Estimated by a model fitted to DFT

ML-HSE06 predicts that the nearest-neighbour configuration of O occupying one As site and O substituting for As in zinc-blende GaAs [F-43m] has a fixed-charge binding energy for O_As(+1) + O_As(+1) → O_As–O_As(+2) of 0.16 eV.